{"formula": "Sc13In2", "sg": "R32", "xc": "ML-r2SCAN", "stiffness matrix element C12 [GPa]": 38}
{"formula": "Cd7Cr22S40", "sg": "C2", "case": "at 300 K", "xc": "ML-r2SCAN", "wavenumber below which vibrational modes carry 90% of the heat current [cm^-1]": 115}